Surrogate-model predictions

With ML-HSE06, we obtain for a nearest-neighbor pair of a H_i interstitial and Mg replacing an In atom in InGaZnO4 (space group P2/m) (an ordered alloy) a binding energy (positive if they attract) (Mg_In(0) + H_i(+1) → Mg_In–H_i(+1)) of 0.26 eV. Calculations on the 1NN complex of the N_Si substitutional defect with a single Fe interstitial in silicon with ML-HSE06 yield a binding energy of the pair in charge state +1 of 1.02 eV. With ML-predicted HSE06, we obtain for an interstitial Mn atom and Sn on the Ti sublattice side by side in anatase TiO2 a binding energy (positive if they attract) (Sn_Ti(0) + Mn_i(+1) → Sn_Ti–Mn_i(+1)) of 0.05 eV. With ML-HSE06, we obtain for a complex of a Sn_Y substitution and a F atom at an interstitial site in cubic Y2O3 a reaction energy gain for Sn_Y(+1) + F_i(0) → Sn_Y–F_i(+1) of 0.08 eV. Calculations on In at a site normally held by Hf paired with the In-on-Hf substitution at nearest-neighbour distance in zircon-type HfSiO4 with estimated HSE06 yield a binding energy (attraction positive) for In_Hf(0) + In_Hf(0) → In_Hf–In_Hf(0) of 0.58 eV. Calculations on a single Be atom replacing Si directly beside the Cd_Si substitutional defect in α-quartz SiO2 with estimated HSE06 yield a pair binding energy for a Fermi level at mid-gap of -1.02 eV. With estimated HSE06, we obtain for Si on the O site next to a Sr_Zr substitution in HfZrO4 (space group Pc) (an ordered alloy) a binding energy (positive if they attract) (Si_O(0) + Sr_Zr(-2) → Si_O–Sr_Zr(-2)) of 0.56 eV. Calculations on the B_Al-Mg_La complex in rhombohedral LaAlO3 with ML-HSE06 yield a binding energy (positive if they attract) (B_Al(0) + Mg_La(-1) → B_Al–Mg_La(-1)) of 0.15 eV.